Learned estimates of DFT results for materials that may not exist

Calculations on cubic ZnS (110)/tetragonal BaSe3 (100), fit 4 with ML-r²SCAN+rVV10 with HSE06 band edges yield a band offset VBM(ZnS) − VBM(BaSe3) of -0.49 eV. Calculations on tetragonal Ba2SnO4 (001)/cubic Sc2O3 (100) with ML-r²SCAN+rVV10 with HSE06 band edges yield a band offset VBM(Ba2SnO4) − VBM(Sc2O3) of 0.53 eV. With ML-r²SCAN+rVV10 with HSE06 band edges, we obtain for rhombohedral RbSmSe2 (10-14)/pyrite-type RuSe2 (100) (remark: 4f levels left out) a band offset VBM(RbSmSe2) − VBM(RuSe2) of -0.12 eV. With ML-r²SCAN+rVV10 with HSE06 band edges, we obtain for orthorhombic CsCuO (110)/cubic Ge (110), fit 2 a band offset VBM(CsCuO) − VBM(Ge) of -0.52 eV. With ML-r²SCAN+rVV10 with HSE06 band edges, we obtain for cubic CdS (110)/tetragonal Bi2O2Se (103), fit 2 a band offset VBM(CdS) − VBM(Bi2O2Se) of -0.44 eV. Calculations on orthorhombic RuAs2 (010)/SiC (110) [F-43m] with ML-r²SCAN+rVV10 with HSE06 band edges yield a band offset VBM(RuAs2) − VBM(SiC) of 0.54 eV. Calculations on tetragonal Ba2ZnN2 (001)/TlLaSe2 (0001) [R-3m] with ML-r²SCAN+rVV10 with HSE06 band edges yield a band offset VBM(Ba2ZnN2) − VBM(TlLaSe2) of 0.84 eV. Calculations on orthorhombic Sr2Nb2O7 (010)/orthorhombic Ag2SO4 (111), fit 2 with ML-r²SCAN+rVV10 with HSE06 band edges yield a band offset VBM(Sr2Nb2O7) − VBM(Ag2SO4) of -1.32 eV. With ML-r²SCAN+rVV10 with HSE06 band edges, we obtain for α-BiNbO4 (100)/cubic PbS (100), fit 2 a band offset VBM(BiNbO4) − VBM(PbS) of -3.01 eV. With ML-r²SCAN+rVV10 with HSE06 band edges, we obtain for cubic RbCl (110)/cubic InP (110), fit 2 a band offset VBM(RbCl) − VBM(InP) of -3.19 eV. Calculations on tetragonal TeO2 (110)/cubic InAs (110) with ML-r²SCAN+rVV10 with HSE06 band edges yield a band offset VBM(TeO2) − VBM(InAs) of -1.74 eV. Calculations on perovskite LaRhO3 (001)/cubic Mg2Ge (111) with ML-r²SCAN+rVV10 with HSE06 band edges yield a band offset VBM(LaRhO3) − VBM(Mg2Ge) of -1.22 eV. Calculations on tetragonal XeIF7 (001)/palmierite-type Ba3P2O8 (0001) with ML-r²SCAN+rVV10 with HSE06 band edges yield a band offset VBM(XeIF7) − VBM(Ba3P2O8) of -3.27 eV. With ML-r²SCAN+rVV10 with HSE06 band edges, we obtain for Pm-3m SrZrO3(110) on Pnma P2O5(100) a band offset VBM(SrZrO3) − VBM(P2O5) of 2.43 eV. With ML-r²SCAN+rVV10 with HSE06 band edges, we obtain for I41/a ZrGeO4(112) on Ibam SiSe2(010) a band offset VBM(ZrGeO4) − VBM(SiSe2) of -2.13 eV. Calculations on F-43m AlP(110) on Pm-3m CsPbCl3(100) with ML-r²SCAN+rVV10 with HSE06 band edges yield a band offset VBM(AlP) − VBM(CsPbCl3) of -0.24 eV. Calculations on F-43m BP(110) on R-3m CuRhO2(10-14) with ML-r²SCAN+rVV10 with HSE06 band edges yield a band offset VBM(BP) − VBM(CuRhO2) of 0.37 eV. With ML-r²SCAN+rVV10 with HSE06 band edges, we obtain for trigonal La2O3 (0001)/cubic GeTe (100) a band offset VBM(La2O3) − VBM(GeTe) of -3.07 eV. Calculations on hexagonal MoS2 (0001)/MoSi2-type OsAl2 (110) with ML-r²SCAN+rVV10 with HSE06 band edges yield a band offset VBM(MoS2) − VBM(OsAl2) of -0.53 eV. With ML-r²SCAN+rVV10 with HSE06 band edges, we obtain for I-4 ZnIn2Te4(100) on P63/mmc BN(0001) a band offset VBM(ZnIn2Te4) − VBM(BN) of 0.75 eV. With ML-r²SCAN+rVV10 with HSE06 band edges, we obtain for antifluorite Li2O (111)/orthorhombic antiperovskite Sr3SiO (010) a band offset VBM(Li2O) − VBM(Sr3SiO) of -3.81 eV. With ML-r²SCAN+rVV10 with HSE06 band edges, we obtain for tetragonal Cu2HgGeS4 (110)/tetragonal CuInS2 (110) a band offset VBM(Cu2HgGeS4) − VBM(CuInS2) of -0.10 eV. Calculations on cubic CrN (100)/orthorhombic InBr (010) with ML-r²SCAN+rVV10 with HSE06 band edges yield a band offset VBM(CrN) − VBM(InBr) of -0.01 eV. With ML-r²SCAN+rVV10 with HSE06 band edges, we obtain for rhombohedral RbLuS2 (10-14)/orthorhombic Sb2S3 (100) a band offset VBM(RbLuS2) − VBM(Sb2S3) of 0.19 eV. Calculations on orthorhombic LiB3O5 (210)/trigonal La2O3 (0001) with ML-r²SCAN+rVV10 with HSE06 band edges yield a band offset VBM(LiB3O5) − VBM(La2O3) of -1.64 eV. Calculations on hexagonal LiO (0001)/6H SiC (0001)B with ML-r²SCAN+rVV10 with HSE06 band edges yield a band offset VBM(LiO) − VBM(SiC) of -0.37 eV. With ML-r²SCAN+rVV10 with HSE06 band edges, we obtain for half-Heusler NdPdBi (110)/cubic Ge (100), fit 3 (remark: 4f levels left out) a band offset VBM(NdPdBi) − VBM(Ge) of 0.14 eV. Calculations on orthorhombic BaSi2O5 (100)/monoclinic Ta2O5 (110) with ML-r²SCAN+rVV10 with HSE06 band edges yield a band offset VBM(BaSi2O5) − VBM(Ta2O5) of -1.11 eV. Calculations on cubic NaCl (110)/cubic CaSe (100) with ML-r²SCAN+rVV10 with HSE06 band edges yield a band offset VBM(NaCl) − VBM(CaSe) of -3.07 eV. Calculations on orthorhombic InGaN2 (110) [wurtzite (10-10)]/trigonal La2O3 (01-11) with ML-r²SCAN+rVV10 with HSE06 band edges yield a band offset VBM(InGaN2) − VBM(La2O3) of 1.25 eV. With ML-r²SCAN+rVV10 with HSE06 band edges, we obtain for tetragonal CdSnP2 (101)/cubic SnTe (110) a band offset VBM(CdSnP2) − VBM(SnTe) of -0.89 eV. With ML-r²SCAN+rVV10 with HSE06 band edges, we obtain for hexagonal Sc2O2S (0001)/rhombohedral GeSb2Te4 (0001) a band offset VBM(Sc2O2S) − VBM(GeSb2Te4) of -1.22 eV.